{"formula": "ThAlFe3GeB2", "sg": "No. 166", "xc": "ML-r²SCAN", "predicted energy band gap [eV]": 0.0}
{"formula": "Er4Ti3Cr4MoC9", "sg": "P6/mmm", "xc": "ML-r²SCAN", "remark": "4f levels left out", "predicted energy band gap [eV]": 0.0}
{"formula": "Ba2Zn4Ga5Ag2Au8", "sg": "No. 115", "xc": "ML-r²SCAN", "predicted energy band gap [eV]": 0.0}
{"formula": "Nb2Mn3Ga", "sg": "No. 5", "xc": "ML-r²SCAN", "predicted energy band gap [eV]": 0.0}
{"formula": "Ca4GaAl3", "sg": "Pbcm", "xc": "ML-r²SCAN", "predicted energy band gap [eV]": 0.0}
{"formula": "SrCoNi2N4O14", "sg": "No. 14", "xc": "ML-r2SCAN+U", "predicted energy band gap [eV]": 3.2}
{"formula": "Ti6Si2B9", "sg": "Imm2", "xc": "ML-r²SCAN", "predicted energy band gap [eV]": 0.0}
{"formula": "La2O3", "sg": "No. 12", "xc": "ML-TASK", "predicted energy band gap [eV]": 5.0}
{"formula": "La4Ir3S", "sg": "P-3", "xc": "ML-r²SCAN", "predicted energy band gap [eV]": 0.0}
{"formula": "MnRhZr2Se2", "sg": "No. 115", "xc": "ML-r2SCAN+rVV10", "predicted energy band gap [eV]": 0.1}
{"formula": "MnGe2Se4", "sg": "No. 11", "xc": "ML-r2SCAN+rVV10", "predicted energy band gap [eV]": 0.6}
{"formula": "Nb5TaNi3", "sg": "No. 157", "xc": "ML-r²SCAN", "predicted energy band gap [eV]": 0.0}